ML estimates for real and hypothetical materials.

When Rh(001) on Ti-terminated Ti₂GaC(0001) is calculated with ML-r2SCAN+rVV10 (remark: this method failed a lab check), the interfacial work of separation is 6.38 J/m2.
When Hf(0001) on Bi2O3(−101) (bismite structure) is calculated with ML-r2SCAN+rVV10 (remark: this method failed a lab check), the interfacial work of separation is 4.24 J/m2.
We ran ML-r²SCAN on F in the Cu matrix (T = 400 K) and found that its free energy of solute segregation to grain boundaries is -1.01 eV.
We ran ML-r2SCAN+rVV10 on a (101̄1) slab of V₃MoS₆ [P6₃22] (from the bulk band edges) and found that its ionization energy is 5.07 eV.
When Ni₂Cu₃Ga₈ [C2/m] is calculated with ML-r²SCAN, the plasma frequency ωp is 5.79 eV.
When Sr3Nb on amorphous ZrO2 is calculated with ML-r²SCAN (remark: a learned potential made the glass; this method failed a lab check), the effective workfunction Φ_eff is 3.54 eV.
When a neutral polonium-site vacancy (V_Po) in Hf₁₃ZrAl₂Po₄N₄ [P3̄c1] (in the polonium-rich limit) is calculated with ML-r²SCAN, the energy of formation is 2.29 eV.
When a (100) slab of Ca₄GdO(BO₃)₃ [Cm] is calculated with ML-r²SCAN, the γ_surf is 0.98 J/m2.
When LaGd₃S₆ [P2₁/m] is calculated with ML-r²SCAN, the effective mass of a hole (m*h) is 0.85 m_e.
When the BiOCl monolayer/NiAl(110) interface is calculated with ML-r2SCAN+rVV10 with HSE06 band edges (remark: this method failed a lab check), the n-type SBH is -0.01 eV.
We ran ML-PBEsol with spin–orbit coupling on Y7LuTa5C48 [Cmcm] and found that its electrical resistivity at 300 K is 29.2 μΩ cm.
When amorphous SiO₂/HfO₂ with a mixed-oxide dipole layer (75% Y, 25% Sc) is calculated with ML-r²SCAN (remark: a learned potential made the glass; this method failed a lab check; the HfO2 is largely crystalline), the Vth shift is -0.332 V.